copper manganese thorium sulfide CuMnThS$_3$ [Cmcm, No. 63], (111) face by ML-r2SCAN+rVV10 → VBM depth below vacuum 4.8 eV
Fr2SrHgF6 [Fm-3m] by ML-hybrid DFT (HSE06) → predicted band gap E$_g$ 5.2 eV
strontium cobalt antimonide SrCo$_2$Sb$_2$ [I4/mmm, No. 139], neutral Sr-site vacancy (VSr), Sr-rich by ML-DFT (r2SCAN) → ΔE$_f$ 2.9 eV
niobium vanadium carbide Nb$_2$VC$_3$ [Immm, No. 71] by ML-DFT (r2SCAN) → intrinsic resistivity at 300 K 35 μΩ-cm
SrBi2O4 [R-3m] by ML-HSE06+D3 → static dielectric constant 10
magnesium calcium zinc oxide Mg$_{14}$CaZnO$_{16}$ [P4/mmm, No. 123], neutral O-site vacancy (VO), O-rich by ML-DFT (r2SCAN) → ΔE$_f$ 6.3 eV
Si2P3NO13 [Cc] by ML-GW (G0W0@HSE06) → predicted band gap E$_g$ 6.4 eV
strontium calcium silicide SrCaSi [Pnma, No. 62], (001) face, from the bulk band edges by ML-hybrid DFT (HSE06) → VBM depth below vacuum 2.6 eV
lithium beryllium indium fluoride Li$_2$BeIn$_7$F$_{25}$ [P3, No. 143], In-site vacancy (VIn) by ML-hybrid DFT (HSE06) (remark: further charges may be stable) → charge-state transition level (0/+) referenced to the VBM 1.7 eV
Ni$_{10}$Cu$_3$Zn$_3$Zr$_3$Ge$_7$ (101) [P4mm, No. 99] by ML-DFT (r2SCAN) → workfunction 4.4 eV
BiHS$_2$O$_6$ [Cc, No. 9], As substituting for O (AsO) by ML-r2SCAN+rVV10 with HSE06 band edges (remark: further charges may be stable) → charge-state transition level (0/+) referenced to the VBM 2.0 eV
intermetallic Ag$_6$Au$_2$Ga (001) [C2/m, No. 12] by ML-DFT (r2SCAN) → workfunction 4.4 eV